Compound	Space group	Method	Bulk modulus [GPa]
Mo$_{2}$RhNi	Pmm2, no. 25	ML-DFT-r2SCAN	279
Cr$_{3}$NBi	Cmcm, no. 63	ML-DFT-PBEsol	147